Learned estimates of DFT results for known or invented materials (not first-principles results)

With ML-DFT (r2SCAN), we obtain for Dy<sub>4</sub>Cu<sub>4</sub>SiPt<sub>3</sub> (C2/m) an inverse volume compressibility of 116 GPa.

With ML-DFT (r2SCAN), we obtain for AgPdTe<sub>2</sub> (Pmma) an inverse volume compressibility of 67 GPa.

With ML-DFT (r2SCAN), we obtain for ZrYW (Imma) an inverse volume compressibility of 104 GPa.

With ML-r2SCAN+rVV10, we obtain for Lu<sub>2</sub>ZnSnN (P2<sub>1</sub>/m) an inverse volume compressibility of 90 GPa.

Calculations on Sr2ScCu3In4 (P-4m2) with ML-DFT (r2SCAN) yield an inverse volume compressibility of 55 GPa.

With ML-DFT (r2SCAN), we obtain for Hf<sub>2</sub>Sc<sub>2</sub>Pd (C2/m) an inverse volume compressibility of 92 GPa.

With ML-DFT (r2SCAN), we obtain for Sc2FeRhSb2 (R3m) an inverse volume compressibility of 102 GPa.

Calculations on ScZr<sub>3</sub>Pt<sub>4</sub> (C2/m) with ML-DFT (r2SCAN) yield an inverse volume compressibility of 163 GPa.

With ML-DFT (r2SCAN), we obtain for Ca3In2Si2 (C2/m) an inverse volume compressibility of 45 GPa.

With ML-DFT (r2SCAN), we obtain for MgZn<sub>2</sub>O<sub>3</sub> (Cmmm) an inverse volume compressibility of 184 GPa.

Calculations on Ti<sub>4</sub>ZnPN<sub>2</sub> (P-6m2) with ML-DFT (r2SCAN) yield an inverse volume compressibility of 172 GPa.

Calculations on Sc<sub>5</sub>Ga<sub>2</sub>BPt<sub>3</sub> (P6/mmm) with ML-DFT (r2SCAN) yield an inverse volume compressibility of 119 GPa.

With ML-DFT (r2SCAN), we obtain for Na11Li5Ba14N6 (F-43m) an inverse volume compressibility of 12 GPa.

Calculations on BaNiCuAu (Pmmm) with ML-DFT (r2SCAN) yield an inverse volume compressibility of 64 GPa.

Calculations on OsAsTe (P21/c) with ML-DFT (r2SCAN) yield an inverse volume compressibility of 146 GPa.

Calculations on SrCd<sub>3</sub>Pd<sub>4</sub>O<sub>12</sub> (Cmm2) with ML-r2SCAN+U yield an inverse volume compressibility of 168 GPa.

With ML-DFT (r2SCAN), we obtain for Sc3WRu4 (I4/mmm) an inverse volume compressibility of 189 GPa.

With ML-DFT (r2SCAN), we obtain for Sr8AgSb3O16 (I-42m) an inverse volume compressibility of 103 GPa.

With ML-DFT (r2SCAN), we obtain for Co<sub>5</sub>Si<sub>6</sub> (Cmmm) an inverse volume compressibility of 208 GPa.

Calculations on Zn<sub>12</sub>In<sub>3</sub>Si (P4/mmm) with ML-DFT (r2SCAN) yield an inverse volume compressibility of 72 GPa.

With ML-DFT (r2SCAN), we obtain for MgPtP (P-6m2) an inverse volume compressibility of 125 GPa.

With ML-DFT (r2SCAN), we obtain for KHCO<sub>2</sub> (potassium formate) (Cmcm) an inverse volume compressibility of 23 GPa.

Calculations on Sc3RhO6 (Cmc21) with ML-DFT (r2SCAN) yield an inverse volume compressibility of 180 GPa.

With ML-DFT (r2SCAN), we obtain for Ba<sub>2</sub>RhZn<sub>2</sub> (C2/m) an inverse volume compressibility of 28 GPa.